Machine-learning estimates, not calculations

## ordered Hf0.5Zr0.5O2 (Pc), Se diffusing interstitially, ordered ferroelectric, +4 charge state
surrogate r²SCAN results
migration barrier: 2.12 eV

## m-zirconia, Sr_Zr–W_Zr complex
surrogate HSE06 results
remark: shallow levels aren't counted
(2-/3-) defect level above the top of the valence band: 5.2 eV

## wurtzite ZnO (P63mc), As on O's site next to Cl on O's site
ML-predicted HSE06 results
binding energy (As_O¹⁺ + Cl_O¹⁺ → (As_O-Cl_O)²⁺, positive if bound): -0.22 eV

## rutile germanium dioxide (P42/mnm), S_O–Sr_Ge complex
ML-estimated HSE06 results
binding energy (S_O⁰ + Sr_Ge²⁻ → (S_O-Sr_Ge)²⁻, positive if bound): 0.22 eV

## diamond cubic Si (Fd-3m), Ag on Si's site next to N on Si's site
surrogate HSE06 results
binding energy (Ag_Si¹⁻ + N_Si⁰ → (Ag_Si-N_Si)¹⁻, positive if bound): 2 eV

## wurtzite gallium nitride, Li_i–Na_i complex
estimated HSE06 results
binding energy (neutral defects, positive if bound): -0.29 eV

## β-gallium oxide, Fe_Ga–F_i complex
estimated HSE06 results
binding energy (Fe_Ga⁰ + F_i¹⁻ → (Fe_Ga-F_i)¹⁻, positive if bound): 0.14 eV

## cubic gallium phosphide, V_P–V_P complex
ML-HSE06 results
remark: shallow levels aren't counted
(0/2-) defect level above the top of the valence band: 1.38 eV

## 3C-silicon carbide (F-43m), B_Si–In_C complex
surrogate HSE06 results
remark: shallow levels aren't counted
(1+/0) defect level above the top of the valence band: 0.88 eV

## cubic indium oxide, S_O–Ta_In complex
ML-estimated HSE06 results
binding energy (EF at the CBM, positive if bound): -0.17 eV

## beta-silicon nitride, Cd_Si–Li_Si complex
surrogate HSE06 results
binding energy (neutral defects, positive if bound): 1.54 eV

## alpha-Al2O3 (R-3c), Be on Al's site next to I on O's site
ML-HSE06 results
binding energy (EF at the CBM, positive if bound): 0.93 eV